Estimated by a model fitted to DFT

| compound | method | remark | work of separation [J m-2] |
|---|---|---|---|
| monoclinic SrBiO3 (010) covered by face-centered cubic Au (110) | estimated r²SCAN+rVV10 | this method failed a lab check: work of separation | 1.3 |
| tetragonal TiGa3 (101) covered by rutile-type IrO2 (100) | estimated r²SCAN+rVV10 | - | 4.1 |
| hexagonal NbB2 (0001) covered by tetragonal Pt2Si (112) | estimated r²SCAN+rVV10 | - | 4.7 |
| orthorhombic WTe2 (001) covered by B35 CoSn (10-10) | estimated r²SCAN+rVV10 | - | 0.9 |
| tetragonal Ti5Te4 (110) covered by orthorhombic Ta5B6 (010) | estimated r²SCAN+rVV10 | - | 1.9 |
| rhombohedral Sb2TeSe2 (0001) covered by hexagonal YSi2 (11-20) | estimated r²SCAN+rVV10 | this method failed a lab check: work of separation | 0.5 |
| interface between Al (111) and Pd2Si (11−21) | estimated r²SCAN+rVV10 | this method has passed no lab check, and failed one on pairs that react | 2.7 |
| Pnma GdScO3(001) on R-3 CaSnF6(01-12) | estimated r²SCAN+rVV10 | - | 1.5 |